Machine-learning estimates, not calculations

| Crystal | Symmetry | Case | Functional | Remark | Result |
|---|---|---|---|---|---|
| silicon | - | single Re atom replacing Si paired with the Si_i defect at nearest-neighbour distance | surrogate HSE06 | shallow levels aren't counted | E_C − ε(0/-1) 0.06 eV |
| wurtzite GaN | P63mc | Ag_Ga-V_Ga pair | ML-HSE06 | shallow levels aren't counted | charge transition level (-1/-2) below the conduction band minimum 1.14 eV |
| rutile SnO2 | P42/mnm | complex of a single As atom replacing Sn and the P-on-Sn substitution at nearest-neighbour separation | ML-estimated HSE06 | - | complex binding energy with E_F at the conduction band's bottom 0.84 eV |
| alpha-quartz SiO2 | P3221 | Cu_i-Fe_i complex | estimated HSE06 | - | complex binding energy with E_F at the valence band's top -2.57 eV |